Nb3PTe3 in P63/m, (10-10) surface
functional: ML-r2SCAN+rVV10
surface energy per unit area: 0.96 J m-2

Hf (hafnium) in P6₃/mmc, isolated Mo solute atom
functional: ML-r2SCAN
ΔH_sol (elemental solute reference): 1.16 eV

interface between largely disordered La₃Pt and a-HfO₂
functional: ML-r2SCAN
remark: a learned potential made the glass
unrelaxed interfacial separation energy per unit area: 3.60 J m-2

ZnCl₂(010) covered by CuAlSe₂(110)
functional: ML-r2SCAN+rVV10 with HSE06 band edges
valence band offset (CuAlSe₂ relative to ZnCl₂): 2.93 eV

amorphous Al79Ta21 oxide
functional: ML-r2SCAN+rVV10
remark: a learned potential made the glass
mass per unit volume: 4.68 g/cc

Cu₂ZnSnS₄(001) covered by AlF₃(011̄2)
functional: ML-r2SCAN+rVV10 with HSE06 band edges
valence band offset (AlF₃ relative to Cu₂ZnSnS₄): -7.10 eV

ScInTe₂ in I4̄2d, tellurium-on-indium antisite (TeIn), in the growth that favours it most
functional: ML-r2SCAN+rVV10 with HSE06 band edges
remark: further charges may be stable
formation energy for E_F in the middle of the band gap: 0.76 eV

MgAl₂SnSb₄ in I4̄2m
functional: ML-r2SCAN+rVV10
formation enthalpy: -0.19 eV/atom

CeReBrCl7 in C2/m
functional: ML-r2SCAN+rVV10
predicted E_gap: 0.70 eV

RhMg3Sn8 in P2/m
functional: ML-r2SCAN+rVV10
modulus of rigidity: 17.3 GPa

Mg₂Ni₃O₅ in Immm
functional: ML-r2SCAN+U
predicted E_gap: 3.66 eV

ordered Rb₀.₅Li₀.₅ReO₄ in C2/m
functional: ML-r2SCAN
formation enthalpy: -1.99 eV/atom

La2TiNbO3N3 in R3, Nb and La on each other's sites, charge: 0
functional: ML-r2SCAN
total energy change on exchanging the positions of two nearby atoms: 3.58 eV

ML MoS₂ contacted by Ta(110)
functional: ML-r2SCAN+rVV10
unrelaxed separation energy per unit area: 2.43 J m-2

CsCo(SO₄)₂ in P1̄
functional: ML-r2SCAN+U and HSE06
high-frequency dielectric constant: 2.94

Sr₃V₂O₈(0001) covered by SiO₂(101) [I4̄2d]
functional: ML-r2SCAN+rVV10 with HSE06 band edges
valence band offset (SiO₂ relative to Sr₃V₂O₈): -3.37 eV

ordered Li₂Hf₀.₅Ti₀.₅I₃Br₃ in Pmm2
functional: ML-r2SCAN+rVV10
effective mass of holes: 0.96 mₑ

ordered Na₂USi₀.₅Ge₀.₅O₆ in P1̄, vanadium substitutional on uranium
functional: ML-HSE06
remark: further charges may be stable
transition level ε(0/-) measured from the VBM: 1.59 eV

C₂₆H₃₆N₂O₄ in P1̄
functional: ML-r2SCAN+rVV10
remark: without LO-TO splitting
highest phonon wavenumber at q = 0 (without LO–TO splitting): 3229 1/cm

Lu₃YO₆ in Cmc2₁
functional: ML-HSE06
predicted E_gap: 5.30 eV

CrTe₁₂Pt₃Rh₄ (011) in Amm2
functional: ML-r2SCAN+rVV10
vacuum work function: 4.97 eV

Sc₃Pt₂AuSiSb₂ in Imm2
functional: ML-r2SCAN
modulus of rigidity: 57 GPa

Mg3B2S6 in C2
functional: ML-G0W0 with spin-orbit coupling
predicted E_gap: 4.58 eV

ScSbN (201) in P4/nmm
functional: ML-r2SCAN
vacuum work function: 4.13 eV

β-Al1.5In0.5O3/β-Ga2O3 on β-Al0.75Ga1.25O3(010)
functional: an ML model of a dielectric-dependent hybrid + spin-orbit coupling
remark: this method failed a lab check
valence band offset (β-Al₁.₅In₀.₅O₃ relative to β-Ga₂O₃): -0.19 eV

LiMgPtAl in P4/nmm
functional: ML-r2SCAN
modulus of rigidity: 47.6 GPa

CaPdPtSn2 in I-4m2
functional: ML-r2SCAN
plasma frequency ω_p: 5.35 eV

MnNi₂Bi (202̄1) in P6₃/mmc
functional: ML-r2SCAN+rVV10
surface energy per unit area: 1.18 J m-2

P63/m LaBr3(10-10) on Imma Zn2SnO4(010) [spinel (110)]
functional: ML-r2SCAN+rVV10 with HSE06 band edges
valence band offset (LaBr₃ relative to Zn₂SnO₄): 0.10 eV

bilayer HfNI
functional: ML-r2SCAN+rVV10
remark: this method failed a lab check
work of adhesion: 0.277 J m-2

LaScN2 in R-3m, (0001) surface, from the bulk band edges
functional: ML-HSE06
ionization potential (IP): 1.94 eV

La in P63/mmc, dilute Mn solute
functional: ML-r2SCAN
ΔH_sol (elemental solute reference): 0.63 eV